Machine-learning estimates, not calculations

surrogate HSE06 run on wurtzite AlN, Be on Al's site next to W on Al's site (remark: shallow levels aren't counted) finished: 0/-1 transition level relative to the CBM (downward) = 1.19 eV